Estimated by a model fitted to DFT

polar orthorhombic HfO₂ in Pca2₁, As_O-Si_Hf complex
functional: ML-HSE06
binding energy (Fermi level at the host's own trapped hole's level, energy released on pairing): 2.21 eV

4H-CSi, Mg_C-Sn_C complex
functional: surrogate HSE06
binding energy (Fermi energy at the valence band edge, energy released on pairing): 0.62 eV

GaN (gallium nitride), Se_N-Nᵢ complex
functional: surrogate HSE06
binding energy (Se_N (q = +1) + Nᵢ (q = 0) → (Se_N–Nᵢ) (q = +1), energy released on pairing): -0.74 eV